| Compound | Space group | System | Functional | Result |
|---|---|---|---|---|
| BiSb (bismuth antimonide) | Pmma | neutral Bi vacancy (VBi), bismuth-rich environment | ML-r²SCAN+rVV10 | formation energy E_f 1.07 eV |
| Li2Mg2Zn3Ga6As10 | Imm2 | - | ML-r²SCAN+rVV10 | conduction-band effective mass 0.086 m_e |